Predictions of a model fitted to DFT

Calculations on cubic LaMg (110)/cubic PrN (100) with ML-r2SCAN+rVV10 with HSE06 band edges (remark: this method failed a lab check; 4f levels left out) yield an electron barrier of -0.5 eV. With ML-r2SCAN+rVV10 with HSE06 band edges, we obtain for tetragonal NbAs (001)/cubic ThO2 (111) (remark: this method failed a lab check) an electron barrier of 1.7 eV. Calculations on full-Heusler Co2FeAl (100)/cubic ZnAl2O4 (100) with ML-r2SCAN+rVV10 with HSE06 band edges (remark: this method failed a lab check) yield an electron barrier of 2.7 eV. With ML-r2SCAN+rVV10 with HSE06 band edges, we obtain for monoclinic Nb2Se (001)/hexagonal AlN (0001)B, fit 2 (remark: this method failed a lab check) an electron barrier of 2.6 eV. With ML-r2SCAN+rVV10 with HSE06 band edges, we obtain for hexagonal MoC (11-20)/orthorhombic SrCO3 (101) (remark: this method failed a lab check) an electron barrier of 2.0 eV. With ML-r2SCAN+rVV10 with HSE06 band edges, we obtain for hexagonal Nb4AlC3 (0001)/zinc-blende AgI (100) (remark: this method failed a lab check) an electron barrier of 0.8 eV. With ML-r2SCAN+rVV10 with HSE06 band edges, we obtain for trigonal PtSe2 (0001)/cubic Bi4Si3O12 (110) (remark: this method failed a lab check) an electron barrier of 2.4 eV. With ML-r2SCAN+rVV10 with HSE06 band edges, we obtain for orthorhombic SrSn (010)/hexagonal BN (0001) (remark: this method failed a lab check) an electron barrier of 0.5 eV. Calculations on TiSi2 (010) (Fddd)/β-TeO3 (11-20) with ML-r2SCAN+rVV10 with HSE06 band edges (remark: this method failed a lab check) yield an electron barrier of -0.4 eV. Calculations on Fm-3m Ni(100) on Fm-3m LiI(110) with ML-r2SCAN+rVV10 with HSE06 band edges (remark: this method failed a lab check) yield an electron barrier of 2.0 eV. Calculations on P-3m1 PtSe2(0001) on Fm-3m SrSe(100) with ML-r2SCAN+rVV10 with HSE06 band edges (remark: this method failed a lab check) yield an electron barrier of 2.4 eV. With ML-r2SCAN+rVV10 with HSE06 band edges, we obtain for cubic V3Si (110)/rhombohedral CuAlO2 (01-12) (remark: this method failed a lab check) an electron barrier of 1.4 eV. With ML-r2SCAN+rVV10 with HSE06 band edges, we obtain for tetragonal Zr9S2 (110)/orthorhombic YCrO3 (001) (remark: this method failed a lab check) an electron barrier of 1.6 eV. With ML-r2SCAN+rVV10 with HSE06 band edges, we obtain for Cmcm HfGe2(010) on Ia-3 La2O3(110) (remark: this method failed a lab check) an electron barrier of 1.1 eV. Calculations on CaF2-type NiSi2 (111)/tetragonal Ba4As2O (001) with ML-r2SCAN+rVV10 with HSE06 band edges (remark: this method failed a lab check) yield an electron barrier of 0.4 eV. With ML-r2SCAN+rVV10 with HSE06 band edges, we obtain for hexagonal NbSe2 (0001)/monoclinic ZrS3 (001) (remark: this method failed a lab check) an electron barrier of 1.0 eV. With ML-r2SCAN+rVV10 with HSE06 band edges, we obtain for cubic Cu3Au (100)/SiC (110) (F-43m) (remark: this method failed a lab check) an electron barrier of 0.7 eV. Calculations on face-centered cubic Al (111)/cubic NaCl (100) with ML-r2SCAN+rVV10 with HSE06 band edges (remark: this method failed a lab check) yield an electron barrier of 2.8 eV. With ML-r2SCAN+rVV10 with HSE06 band edges, we obtain for Im-3m Nb(110) on P63/mmc LiNbO2(0001) (remark: this method failed a lab check) an electron barrier of 2.3 eV. With ML-r2SCAN+rVV10 with HSE06 band edges, we obtain for L12 ScRh3 (100)/cubic SrO (100) (remark: this method failed a lab check) an electron barrier of 1.7 eV. With ML-r2SCAN+rVV10 with HSE06 band edges, we obtain for bcc Cs (100)/orthorhombic YF3 (010) (remark: this method failed a lab check) an electron barrier of 1.7 eV. With ML-r2SCAN+rVV10 with HSE06 band edges, we obtain for 3C-Ag (100)/hexagonal GaN (10-10) (remark: this method failed a lab check) an electron barrier of 1.4 eV. With ML-r2SCAN+rVV10 with HSE06 band edges, we obtain for face-centered cubic Pd (100)/orthorhombic SrN6 (001) (remark: this method failed a lab check) an electron barrier of 2.4 eV. With ML-r2SCAN+rVV10 with HSE06 band edges, we obtain for hexagonal MoP (0001)/half-Heusler YNiSb (100) (remark: this method failed a lab check) an electron barrier of 0.2 eV. With ML-r2SCAN+rVV10 with HSE06 band edges, we obtain for cubic Ca (111)/tetragonal Ca4Sb2O (001) (remark: this method failed a lab check) an electron barrier of 0.0 eV. With ML-r2SCAN+rVV10 with HSE06 band edges, we obtain for cubic MgAu (100)/orthorhombic InPO4 (112), fit 2 (remark: this method failed a lab check) an electron barrier of 0.6 eV. With ML-r2SCAN+rVV10 with HSE06 band edges, we obtain for face-centered cubic Au (111)/hexagonal GaN (0001)A (remark: this method failed a lab check) an electron barrier of 1.0 eV. Calculations on P63/mmc Zn(0001) on P63/mmc InSe(0001) with ML-r2SCAN+rVV10 with HSE06 band edges (remark: this method failed a lab check) yield an electron barrier of -0.3 eV. With ML-r2SCAN+rVV10 with HSE06 band edges, we obtain for δ-TaNi3 (010)/hexagonal K3Sb (0001) (remark: this method failed a lab check) an electron barrier of -0.3 eV. Calculations on Pm-3m YPd3(110) on P41212 SiO2(001) with ML-r2SCAN+rVV10 with HSE06 band edges (remark: this method failed a lab check) yield an electron barrier of 3.2 eV. Calculations on hexagonal MnSb (10-10)/sillenite-type Bi12SiO20 (110) with ML-r2SCAN+rVV10 with HSE06 band edges (remark: this method failed a lab check) yield an electron barrier of 1.1 eV. With ML-r2SCAN+rVV10 with HSE06 band edges, we obtain for hexagonal NdGa2 (10-11)/cubic ZrO2 (110) (remark: this method failed a lab check; 4f levels left out) an electron barrier of 0.9 eV.